Predictions of a model fitted to DFT for possibly hypothetical materials (not calculations).

According to ML-r2SCAN+U, YC₇Si₈O₂₈ (space group P1) has a bulk modulus K of 34.3 GPa.

According to ML-r²SCAN, Sc3Hf4 (space group P4/mnc) (remark: without LO-TO splitting) has a top zone-centre optical mode of 205 cm^-1.

At the ML-r2SCAN+rVV10 level, a (0001)-oriented surface of Y₅V₂Cu₉ (space group P6₃/mcm) shows a WF of 3.15 eV.

According to ML-r²SCAN, VAu₂ on top of H-terminated diamond(100) has a γ_int of 1.12 J/m^2.

According to ML-r2SCAN+U+rVV10 and HSE06, Rb₂UIBr₅ (space group Cm) has a static dielectric constant ε0 of 6.8.

At the ML-r2SCAN+rVV10 level, Fm3̄m PbSe(100) on top of Fd3̄m Ge(111), fit 4 (remark: this method failed a lab check) shows a work of separation (WoS) of 0.96 J/m^2.

According to ML-r2SCAN on a learned potential's paths, vacancy-mediated In self-diffusion in LaZn₃In (space group Cmme) (path: the easiest) has a diffusion barrier of 0.90 eV.

According to ML-r2SCANh, LiGd₃W₃SiO₁₆ (space group P4̄) has an optical permittivity ε_opt of 3.96.

According to ML-r²SCAN, Si in dilute solid solution in fcc Pt has a solution energy relative to the elemental solute of -1.40 eV.

At the ML-r²SCAN level, Ca4Zn3F14 (space group P-62m) shows a bulk modulus K of 93 GPa.

According to ML-r²SCAN, crystalline Mo3ScN4 on amorphous ZrO2 (remark: a learned potential made the glass) has an unrelaxed work of adhesion of 2.30 J/m^2.

According to an ML model of a dielectric-dependent hybrid + spin-orbit coupling, BaZr0.25Ti0.75O3/NaTaO3 on KTaO3(001) (remark: this method failed a lab check) has a band offset VBM(BaZr₀.₂₅Ti₀.₇₅O₃) − VBM(NaTaO₃) of 0.15 eV.

At the ML-r²SCAN level, Sc₁₄Pa₃Te₂Ru₂ (space group Amm2) shows a bulk modulus K of 73 GPa.

At the ML-HSE06 level, a Zn dopant on a Ga site in GaAlO₃ (space group Pna2₁) (remark: further charges may be stable) shows a (-1/0) charge transition level above the VBM of 1.15 eV.

At the ML-HSE06 level, a N-on-Ga antisite defect in YGa₃N₄ (space group Cm) (remark: further charges may be stable) shows a (0/+1) charge transition level above the VBM of 1.35 eV.

At the ML-DD-RSH-CAM level, a Li dopant on a Cd site in Cd₂SnSiAs₄ (space group I4̄) (remark: further charges may be stable) shows a (-1/0) charge transition level above the VBM of 0.00 eV.

According to ML-r²SCAN, amorphous Fe77B16Nb7 (remark: a learned potential made the glass; the modulus is about 15% above a fully relaxed glass's) has a Young modulus of 162 GPa.

At the ML-r²SCAN level, KSc₂Tc₂BiO₁₀ (space group C2/c) shows a static dielectric constant ε0 of 34.3.

According to ML-r2SCAN on a learned potential's paths, Ni migration by the vacancy mechanism in HfMg2Ni9 (space group R-3m) (path: the easiest) has a diffusion barrier of 1.23 eV.

At the ML-r²SCAN level, Mg₂TeSe (space group C2/m) shows an optical permittivity ε_opt of 6.07.

At the ML-r2SCAN with HSE06's shift level, amorphous Y68Pb32 oxide (remark: a learned potential made the glass; this method failed a lab check) shows a predicted Tauc bandgap Eg of 3.08 eV.

At the ML-r2SCAN with HSE06's shift level, amorphous Zr46Si21Te33 (remark: a learned potential made the glass; this method failed a lab check) shows a predicted Tauc bandgap Eg of 1.98 eV.

According to ML-r2SCAN+rVV10, the single-layer GeS/Ta₂Se interface has a rigid work of separation of 0.33 J/m^2.

At the ML-r2SCAN+rVV10 level, a (001)-oriented surface of Ba₈RhPd₂ (space group C2/m) shows a specific surface energy of 0.31 J/m^2.